ML estimates (not calculations):

formula & symmetry & system & functional & vacuum work function [eV] \\
\hline
Ge3O & P-43m & (100) surface & ML-r2SCAN meta-GGA & 4.81 \\